# Machine-learning estimates for possibly hypothetical materials

[ML-HSE06] orthorhombic Ca2NpN3 (calcium neptunium nitride) (Immm): predicted band gap with spin-orbit coupling = 1.62 eV
[ML-r2SCAN+rVV10] monoclinic Rb2PbCr2Br6 (rubidium lead chromium bromide) (C2/m): predicted band gap with spin-orbit coupling = 1.17 eV
[ML-HSE06] tetragonal Ba5PdSe4 (barium palladium selenide) (I4/mmm): predicted band gap with spin-orbit coupling = 0.89 eV
[ML-r²SCAN] triclinic Zn2Ga3Si3IrPt (P1): predicted band gap with spin-orbit coupling = 0.00 eV